Crystal & Theory & Interfacial energy [J/m²] \\
\hline
film of Au$_{2}$Ga on GaN(0001) & ML-DFT-r2SCAN & 0.9 \\
V3Sn on ZnO(000-1) & ML-DFT-r2SCAN & -1.6 \\
film of RhGe on AlAs(110) & ML-DFT-r2SCAN & 0.9 \\
film of Sc$_{3}$CoC$_{4}$ on β-Ga$_{2}$O$_{3}$(100) & ML-DFT-r2SCAN & -3.6 \\
film of Zr$_{3}$Ga$_{2}$ on AlGaN$_{2}$(0001) & ML-DFT-r2SCAN & -0.1 \\
film of Ca$_{5}$Ge$_{3}$ on 6H-SiC(0001) & ML-DFT-r2SCAN & 1.6 \\
film of NiGa on InP(001) & ML-DFT-r2SCAN & 0.8 \\
film of Zr$_{2}$Si on InAlP$_{2}$(110) & ML-DFT-r2SCAN & 0.2 \\
SrVO3 on ZnTe(110) & ML-DFT-r2SCAN & 0.0 \\
YSi on AlGaN2(0001) & ML-DFT-r2SCAN & 0.6 \\
film of Ca$_{2}$In on Si(111) & ML-DFT-r2SCAN & 0.1 \\
film of V$_{3}$Ir on F-terminated diamond(110) & ML-DFT-r2SCAN & -2.1 \\
film of YAu on InAs(110) & ML-DFT-r2SCAN & -0.6 \\
film of ScH$_{2}$ on BP(110) & ML-DFT-r2SCAN & 0.9 \\
PtZn on InGaP2(110) & ML-DFT-r2SCAN & 0.7 \\
MoN on AlN(000-1) & ML-DFT-r2SCAN & -2.1 \\
film of TiCu on InGaP$_{2}$(001) & ML-DFT-r2SCAN & -0.8 \\
film of TaC on Ga$_{2}$AsSb(001) & ML-DFT-r2SCAN & 1.4 \\
film of TiRe on AlP(001) & ML-DFT-r2SCAN & 0.6 \\
film of Pb on diamond(110) & ML-DFT-r2SCAN & 4.4 \\
film of NbB on AlGaAs$_{2}$(110) & ML-DFT-r2SCAN & 1.6 \\
V3Si on H-terminated diamond(001) & ML-DFT-r2SCAN & 2.6 \\
film of HfW$_{2}$ on ZnO(000-1) & ML-DFT-r2SCAN & -3.8 \\
Lu on ZnO(0001) & ML-DFT-r2SCAN & -7.1 \\